# Neural-network predictions for materials that may not exist

PtAs2S6 in C2; ML-r²SCAN+rVV10; vibrational free energy F_vib at T = 100 K: 40 meV atom⁻¹